A fitted model's guesses for known or invented materials:

ML-r²SCAN+rVV10 predicts that a neutral S vacancy in Y2TiS5 in Pnma (S-rich) has a formation enthalpy of 2.99 eV. ML-r²SCAN with HSE06 band edges gives Ti2Ga/AlGaAs2 (110) (remark: this method failed a lab check) an n-SBH of 0.68 eV.